Task: estimate the ML model of a dielectric-dependent hybrid + spin-orbit coupling result for SrTiO3/LaAl0.5Sc0.5O3 on NaNbO3(001) (remark: this method failed a lab check).
Answer: valence band lineup (SrTiO₃ measured from LaAl₀.₅Sc₀.₅O₃) 0.29 eV

Task: estimate the ML-r2SCAN meta-GGA result for Nd₇GdDyY₇O₂₄ (P6̄2m).
Answer: average lattice thermal conductivity κL at 300 K without isotope scattering (Boltzmann transport equation, r2SCAN) 5.0 W/(m K)